To the reader: each result here is what a machine-learned model estimates the named functional would give, not a calculation or measurement. Some random noise has been added.

Next is Ni(111) on ZrN(110) (rock salt structure) with S at 10.1 atoms per nm² trapped beneath the film (remark: not checked against measurements), where ML-predicted r2SCAN puts the relaxed separation work (lower of the values for leaving the impurity on the film or on the substrate) at 1.83 J/m².
What does ML-predicted r2SCAN give for the interfacial work of separation (both surfaces relaxed, impurity retained by the one that binds it more strongly) of the NiAl(110)/YF3(010) (β-YF3 structure) boundary decorated with 3.6 atoms of O per square nanometre (remark: not checked against measurements)? 0.63 J/m².
Question: For Mo-ended SrMoO3(001) (cubic perovskite structure) covered first with C at 14.3 atoms per nm² and then with Mo(110) (remark: this method has passed no lab check, and failed one on pairs that react), what is the relaxed work of adhesion in ML-predicted r2SCAN+rVV10? Answer: 1.6 J/m².
Next is Cr(110) on fluorite-type ThO2(110) with O at a coverage of 3/4 ML between them (remark: not checked against measurements), where ML-predicted r2SCAN puts the work of separation (relaxed separated slabs minus the joined interface, per unit area, with the impurity on its preferred side) at 0.63 J/m².
Next is TiN(001) on WC-ended W2C(110) (ζ-Fe2N structure) with 11.3 atoms of H per square nanometre where the two meet (remark: this method has passed no lab check, and failed one on pairs that react), where ML-predicted r2SCAN+rVV10 puts the relaxed separation work (lower of the values for leaving the impurity on the film or on the substrate) at 1.6 J/m2.
Going by ML-predicted r2SCAN, the work of adhesion (energy per area to part the interface into relaxed surfaces, leaving the impurity where the energy is lower) for the Cu(001)/Ti-ended aluminium diboride-type TiB2(0001) stack with 12.6 atoms of S per square nanometre between the layers (remark: not checked against measurements) should be 1.48 J/m2.
The ML-predicted r2SCAN prediction for the relaxed work of separation (cost per unit area of detaching the film, with the impurity on the more favourable face) of the Rh(001)-on-O-ended PdCoO2(0001) (delafossite structure) interface carrying Ti at a coverage of 0.82 ML (remark: not checked against measurements) is 5.52 J/m².
